* KSr(CO₃)₂ [C2/c]: ML-DFT (r2SCAN) (remark: without LO-TO splitting) maximum zone-center phonon frequency (no LO-TO splitting) 1435 cm⁻¹
* Mg₂Mn₃O₈ [C2/m]: ML-r²SCAN+U+rVV10 (remark: without LO-TO splitting) maximum zone-center phonon frequency (no LO-TO splitting) 710 cm⁻¹
* Ba5Sb3Br [I4/mcm]: ML-r²SCAN+rVV10 (remark: without LO-TO splitting) maximum zone-center phonon frequency (no LO-TO splitting) 163 cm⁻¹
* Hf₆CrSn₂ [P6̄2m]: ML-DFT (r2SCAN) (remark: without LO-TO splitting) maximum zone-center phonon frequency (no LO-TO splitting) 228 cm⁻¹
* MgMo₂O₂(TaO₄)₂ [P1]: ML-r²SCAN+U (remark: without LO-TO splitting) maximum zone-center phonon frequency (no LO-TO splitting) 863 cm⁻¹
* CaTaBr₇ [Pa3̄]: ML-r²SCAN0 (remark: without LO-TO splitting) maximum zone-center phonon frequency (no LO-TO splitting) 260 cm⁻¹
* Sr₂ZnO₂(SO₄) [P2₁]: ML-DFT (r2SCAN) (remark: without LO-TO splitting) maximum zone-center phonon frequency (no LO-TO splitting) 1111 cm⁻¹
* CaFeF₄ [I4₁md]: ML-r²SCAN+U (remark: without LO-TO splitting) maximum zone-center phonon frequency (no LO-TO splitting) 491 cm⁻¹
* Ca12Te5S5 [P4/ncc]: ML-r²SCAN+rVV10 (remark: without LO-TO splitting) maximum zone-center phonon frequency (no LO-TO splitting) 308 cm⁻¹
* MnSc₂Se₄ [Fd3̄m]: ML-DFT (r2SCAN) (remark: without LO-TO splitting) maximum zone-center phonon frequency (no LO-TO splitting) 292 cm⁻¹
* Ca₅NiGe₂O₁₀ [P4/mmm]: ML-r²SCAN+U (remark: without LO-TO splitting) maximum zone-center phonon frequency (no LO-TO splitting) 805 cm⁻¹
* Zr₂Rh₂SrSb [I4̄2d]: ML-DFT (r2SCAN) (remark: without LO-TO splitting) maximum zone-center phonon frequency (no LO-TO splitting) 211 cm⁻¹
* CaScF₅ [C2/c]: ML-DFT (r2SCAN) (remark: without LO-TO splitting) maximum zone-center phonon frequency (no LO-TO splitting) 561 cm⁻¹
* V₃Ir [Pm3̄n]: ML-DFT (r2SCAN) (remark: without LO-TO splitting) maximum zone-center phonon frequency (no LO-TO splitting) 356 cm⁻¹
* CoMn2O5 [P21]: ML-PBEsol+U (remark: without LO-TO splitting) maximum zone-center phonon frequency (no LO-TO splitting) 692 cm⁻¹
* NaBi₂VO₆ [Cc]: ML-r²SCAN+rVV10 (remark: without LO-TO splitting) maximum zone-center phonon frequency (no LO-TO splitting) 889 cm⁻¹
* Zr3P4 [R-3]: ML-DFT (r2SCAN) (remark: without LO-TO splitting) maximum zone-center phonon frequency (no LO-TO splitting) 366 cm⁻¹
* Dy₂O(SO₃)₂ [P4₂/ncm]: ML-DFT (r2SCAN) (remark: without LO-TO splitting) maximum zone-center phonon frequency (no LO-TO splitting) 1026 cm⁻¹
* Sr3VO6 [Cmc21]: ML-DFT (r2SCAN) (remark: without LO-TO splitting) maximum zone-center phonon frequency (no LO-TO splitting) 857 cm⁻¹
* Mn₄NiAuN₂ [P6̄m2]: ML-DFT (r2SCAN) (remark: without LO-TO splitting) maximum zone-center phonon frequency (no LO-TO splitting) 556 cm⁻¹
* InGeSe₃ [P3̄1m]: ML-r²SCAN+rVV10 (remark: without LO-TO splitting) maximum zone-center phonon frequency (no LO-TO splitting) 323 cm⁻¹
* BaZn₂Pt₃F₁₈ [P2₁/c]: ML-PBEsol+U (remark: without LO-TO splitting) maximum zone-center phonon frequency (no LO-TO splitting) 646 cm⁻¹
* Cu₆In₅AlO₁₂ [P3̄1m]: ML-r²SCAN+U (remark: without LO-TO splitting) maximum zone-center phonon frequency (no LO-TO splitting) 747 cm⁻¹
* SiO [P6̄2m]: ML-r²SCAN+U (remark: without LO-TO splitting) maximum zone-center phonon frequency (no LO-TO splitting) 927 cm⁻¹